Estimates, from a fitted model

ML-estimated enthalpy of formation [eV atom⁻¹]:
cesium germanide CsGe10, -0.05
OsI2O (Immm), -0.48
CsAuCl4 (cesium tetrachloroaurate), -1.09
Cu3 Sb1 Te4, -0.12
O13 Re2 Se2, -1.09
RhC2, 0.32
O1.11Te0.2Ti0.8, -2.84
intermetallic Pb0.83Bi0.17, -0.04
Ni2AgAl, -0.29
Mo4C2.48N0.2, -0.16
GdCl2 (gadolinium dichloride), -2.37
intermetallic TiSr3, 0.10
intermetallic NiGa2, -0.34
H1 O3, -0.03
intermetallic Ni2FeSn, -0.19
intermetallic Cu3Bi, 0.06
Na3MoN3, -0.47
Ni2TiO4, -2.13
scandium tin oxide Sc2Sn2O7, -2.85
Br1 Ce1 O1 (P4/nmm), -3.29
Ag3As (silver arsenide), 0.03
Mg2TeSeO7 (P21/c), -1.91
In2CBr2, -0.32
intermetallic Ta0.59Mn2.41, -0.10